# Neural-network predictions for known or invented materials

| Compound | Space group | Functional | Transverse wave speed c$_{T}$ [km/s] |
|---|---|---|---|
| BaCaMgIn2RuS2 | P4mm | ML-r2SCAN meta-GGA | 2.22 |
| monoclinic La$_{6}$Mg$_{3}$Zn | P2$_{1}$/m | ML-r2SCAN meta-GGA | 1.75 |
| Ba2Ti11Zn5Ir2 | P6/mmm | ML-r2SCAN meta-GGA | 2.47 |
| Ta2PtTe7 | C2/m | ML-r2SCAN+rVV10 | 1.49 |
| cubic ZnGa$_{2}$ | Fm$\bar{3}$m | ML-r2SCAN meta-GGA | 1.59 |
| monoclinic Tl$_{3}$SiNiAg$_{11}$Te$_{2}$S$_{8}$ | C2 | ML-r2SCAN meta-GGA | 1.33 |
| Sr2MnPt4Si3 | P-4m2 | ML-r2SCAN meta-GGA | 1.92 |
| Na19Ta3B2O20 | P63mc | ML-r2SCAN meta-GGA | 3.05 |
| hexagonal YPt$_{2}$Zn$_{3}$ | P6/mmm | ML-r2SCAN meta-GGA | 2.23 |
| rhombohedral SrLaSn$_{6}$ | R$\bar{3}$m | ML-r2SCAN meta-GGA | 1.81 |
| triclinic BaMnZn$_{5}$FeAs$_{2}$O$_{15}$ | P$\bar{1}$ | ML-r2SCAN+U | 2.97 |
| tetragonal YPdIrGa$_{2}$ | I$\bar{4}$m2 | ML-r2SCAN meta-GGA | 2.26 |